CdZnTe2(100) (P-4m2) [zincblende (110)] covered by MoSe2(0001) (P63/mmc), coincidence cell 2; ML-r2SCAN+rVV10 (remark: this method failed a lab check); W_sep 0.21 J/m^2
Er9Ga3SnS20 (space group P-4m2); ML-r2SCAN (remark: without LO-TO splitting); highest optical phonon frequency at Γ 400 cm⁻¹